## PdSn₄/Ga₂AsP(110) interface
ML-r2SCAN with HSE06 band edges results
remark: this method failed a lab check
Schottky barrier Φn: 1.21 eV

## AuAg₄Zn₅ in P4/mmm
ML-r2SCAN results
bulk modulus K: 112 GPa

## CuGaS₂(110) on top of AgLaOS(001), fit 2
ML-r2SCAN+rVV10 with HSE06 band edges results
valence-band offset (CuGaS₂ minus AgLaOS): -0.23 eV

## Rh₃P in Pm-3n
ML-r2SCAN results
remark: without LO-TO splitting
top zone-centre optical mode: 321 cm⁻¹

## Na₈SmFeF₁₄ in P2₁/c
ML-r2SCAN+rVV10 results
effective mass of a hole (m*h): 36 m_0

## InAs0.5625P0.4375/Si0.09375Ge0.78125Sn0.125 on InP(001)
ML-HSE06 + SOC results
remark: this method failed a lab check
valence-band offset (InAs₀.₅₆₂₅P₀.₄₃₇₅ minus Si₀.₀₉₃₇₅Ge₀.₇₈₁₂₅Sn₀.₁₂₅): -0.66 eV

## film of Ti₂AlN(0001) on NiTiO₃(0001)
ML-r2SCAN+rVV10 results
remark: this method failed a lab check
work of separation per unit area: 3.31 J m⁻²

## NaCaFeReO₆ in Cmmm, O vacancy hopping, path: the easiest
ML-r2SCAN on a learned potential's paths results
Em: 0.93 eV

## ordered MgSn₀.₅Si₀.₅P₂ in I-4, H in an interstitial position, optimal growth conditions for forming the defect
ML-r2SCAN with HSE06 band edges results
remark: further charges may be stable
midgap formation energy: 1.45 eV

## amorphous As–S (55 at.% As and 45 at.% S)
ML-r2SCAN+rVV10 results
remark: a learned potential made the glass
modulus of elasticity: 16.5 GPa

## Sc in Im-3m, dilute Fe dopant
ML-r2SCAN results
solution energy relative to the elemental solute: 0.59 eV

## Ce₇Ni₂O₁₆ in Cmmm
ML-r2SCAN+U results
electron band mass: 28 m_0